Machine-learning estimates, not calculations

Compound	Method	Remark	Work of separation [J/m²]
film of Bi2Ir2O7(100) (Fd-3m) on La2Sn2O7(100) (Fd-3m)	ML-estimated r2SCAN+rVV10	this method failed a lab check: work of separation	3.2
film of Si(100) (Fd-3m) on CdZnTe2(001) (P-4m2) [zincblende (100)]	ML-estimated r2SCAN+rVV10	-	1.1
film of InTe(111) (Fm-3m) on TaIrTe4(001) (Pmn2_1)	ML-estimated r2SCAN+rVV10	-	0.4
film of Ca2PI(0001) (R-3m) on BaO2(110) (I4/mmm)	ML-estimated r2SCAN+rVV10	-	0.2
film of W(100) (Im-3m) on TaRu(101) (P4/mmm)	ML-estimated r2SCAN+rVV10	-	5.3
film of Pd3Sn(111) (Pm-3m) on FeCo(110) (Pm-3m)	ML-estimated r2SCAN+rVV10	-	3.4
Ni(001) on MoN(0001) (δ-MoN structure)	ML-estimated r2SCAN+rVV10	this method has passed no lab check, and failed one on pairs that react	3.9
film of PdGa(110) (P2_13) on Ag2GeO3(001) (P2_12_12_1)	ML-estimated r2SCAN+rVV10	this method failed a lab check: work of separation	2.2